KDySe2 | ML-estimated high-frequency dielectric constant | 4.71
Hg0.95Cd0.05S | ML-estimated high-frequency dielectric constant | 9.5